Approximate values from a learned model:

ML-HSE06 with spin–orbit coupling predicts that the In₀.₃₇₅Al₀.₆₂₅P₀.₉₃₇₅Sb₀.₀₆₂₅–In₀.₈₇₅Ga₀.₁₂₅As₀.₆₈₇₅P₀.₃₁₂₅ heterointerface, strained to AlAs₀.₅₆₂₅P₀.₄₃₇₅ (001) (remark: this method failed a lab check) has a hole barrier from the first layer into the second of -0.7 eV.

ML-r2SCAN gives AuSrY (I4mm, no. 107) a formation energy of -0.5 eV/atom.

ML-HSE06 with spin–orbit coupling predicts that the Si₁₋ₓGeₓ (x = 0.46875)–In₀.₈₇₅Al₀.₁₂₅As₀.₆₈₇₅P₀.₃₁₂₅ heterointerface, strained to GaAs (001) (remark: this method failed a lab check) has an electron barrier from the first layer into the second of 0.0 eV.

ML-r2SCAN predicts that Pd₄YGe₂ (Cm, no. 8) has a formation energy of -0.7 eV/atom.

ML-r²SCAN+rVV10 with HSE06 band edges predicts that the Ag(111) (Fm3̄m)/Bi₂GeO₅(100) (Cmc2₁) interface (remark: this method failed a lab check) has an electron barrier of 0.4 eV.

ML-r²SCAN+rVV10 predicts that Fm-3m Pt(110) on I-42d CdGeAs2(100) (remark: this method failed a lab check) has a work of separation of 3.2 J/m².

ML-r2SCAN gives an amorphous SiO₂/HfO₂ stack with an oxide layer whose cations are 75% phosphorus and 25% lithium (remark: a learned potential made the glass; this method failed a lab check; the HfO2 is largely crystalline) a threshold shift of -0.71 V.

an ML model of the study of a defect (r²SCAN, against HSE06's band edges) predicts that H at an interstitial site in AlMgLiSe₃ (Cm, no. 8) (remark: further charges may be stable) has a defect's formation energy in mid-gap, under the growth that favours it of 1.7 eV.